Estimated by a model fitted to DFT

β-Co (111) with a tetragonal Mo5Si3 (100) overlayer by ML-predicted r2SCAN+rVV10 => work of separation 4.54 J/m²
Fm-3m Rh2P(110) on Fd-3m YIr2(110) by ML-predicted r2SCAN+rVV10 => work of separation 3.78 J/m²
Pmmn Cu3Al(100) on P63/mmc MoTe2(0001) by ML-predicted r2SCAN+rVV10 (remark: this method failed a lab check: work of separation) => work of separation 0.82 J/m²
tetragonal ZnSnP2 (100) with a trigonal MgBe2N2 (10-11) overlayer by ML-predicted r2SCAN+rVV10 => work of separation 0.43 J/m²
Pt3Sn (111)/TiO2 (101) (rutile structure) by ML-predicted r2SCAN+rVV10 (remark: this method failed a lab check: a work of adhesion's change between two substrates) => work of separation 0.91 J/m²
tetragonal Sr2TiO4 (001) with an orthorhombic PbCl2 (001) overlayer by ML-predicted r2SCAN+rVV10 => work of separation 0.57 J/m²
hexagonal Hf (10-10) with a monoclinic Ni3Sn4 (001) overlayer by ML-predicted r2SCAN+rVV10 => work of separation 3.19 J/m²
Re(0001) on NaTaO3(010) (orthorhombic perovskite structure) by ML-predicted r2SCAN+rVV10 (remark: this method failed a lab check: a work of adhesion's change between two substrates) => work of separation 0.73 J/m²
monoclinic InTaO4 (110) with an orthorhombic In4Te3 (010) overlayer by ML-predicted r2SCAN+rVV10 => work of separation 0.62 J/m²
cubic TiW (100) [bcc (100)] with a tetragonal Mo5Si3 (110) overlayer by ML-predicted r2SCAN+rVV10 => work of separation 4.37 J/m²
Ga (010)/YAlO3 (010) (orthorhombic perovskite structure) by ML-predicted r2SCAN+rVV10 (remark: this method failed a lab check: a work of adhesion's change between two substrates) => work of separation 1.84 J/m²
Pmmn Cu3Ge(001) on Pm-3m TmMg(100) by ML-predicted r2SCAN+rVV10 => work of separation 2.88 J/m²
I4/mmm In(001) on P-3m1 PtSe2(0001) by ML-predicted r2SCAN+rVV10 => work of separation 0.55 J/m²
Co (0001)/SnO2 (101) (rutile structure) by ML-predicted r2SCAN+rVV10 (remark: this method failed a lab check: a work of adhesion's change between two substrates) => work of separation 2.33 J/m²
I4/mmm Sr3Ti2O7(001) on F-43m GaP(110) by ML-predicted r2SCAN+rVV10 => work of separation 0.65 J/m²
full-Heusler Co2FeAl (100) with an orthorhombic Y3Ge5 (001) overlayer by ML-predicted r2SCAN+rVV10 => work of separation 4.57 J/m²
cubic CuI (110) with a tetragonal Mo3B2 (110) overlayer by ML-predicted r2SCAN+rVV10 (remark: this method failed a lab check: work of separation) => work of separation 1.83 J/m²
orthorhombic HfGeTe4 (010) with a tetragonal CuGaSe2 (110) overlayer by ML-predicted r2SCAN+rVV10 => work of separation 0.3 J/m²
rhombohedral CdCl2 (0001) with a rhombohedral RbPrSe2 (0001) overlayer by ML-predicted r2SCAN+rVV10 => work of separation 0.18 J/m²
orthorhombic BaCO3 (001) with a cubic CoSi2 (110) overlayer by ML-predicted r2SCAN+rVV10 (remark: this method failed a lab check: work of separation) => work of separation 0.42 J/m²
hexagonal Cd (0001) with a hexagonal Tc (10-11) overlayer by ML-predicted r2SCAN+rVV10 => work of separation 2.77 J/m²
I4/mmm WSi2(001) on P-421m BaSe3(001) by ML-predicted r2SCAN+rVV10 (remark: this method failed a lab check: work of separation) => work of separation 1.42 J/m²
B1 NdS (100) with a cubic NbO (100) overlayer by ML-predicted r2SCAN+rVV10 => work of separation 2.29 J/m²
rutile-type RuO2 (110) with a cubic YIr2 (111) overlayer by ML-predicted r2SCAN+rVV10 => work of separation 3.76 J/m²
Fd-3m HfW2(100) on Fm-3m Ir2P(100) by ML-predicted r2SCAN+rVV10 => work of separation 6.47 J/m²
hexagonal TaSi2 (10-10) with a rhombohedral Ni3C (10-14) overlayer by ML-predicted r2SCAN+rVV10 => work of separation 5.13 J/m²
orthorhombic SrSnO3 (010) with a cubic LaH2 (110) overlayer by ML-predicted r2SCAN+rVV10 (remark: this method failed a lab check: work of separation) => work of separation 2.85 J/m²
P-3m1 SrMg2Sb2(0001) on Pnma BaCu2Se2(101) by ML-predicted r2SCAN+rVV10 => work of separation 0.79 J/m²
rhombohedral AlF3 (11-20) with a face-centered cubic Al (110) overlayer by ML-predicted r2SCAN+rVV10 (remark: this method failed a lab check: work of separation) => work of separation 0.43 J/m²
Fm-3m Co2FeAl(111) on Cmcm ScSi(111) by ML-predicted r2SCAN+rVV10 => work of separation 3.55 J/m²
hexagonal CaAgAs (10-10) with a hexagonal YCu5 (0001) overlayer by ML-predicted r2SCAN+rVV10 (remark: this method failed a lab check: work of separation) => work of separation 2.39 J/m²
hexagonal MoS2 (0001) with a hexagonal YB2 (10-11) overlayer by ML-predicted r2SCAN+rVV10 (remark: this method failed a lab check: work of separation) => work of separation 0.93 J/m²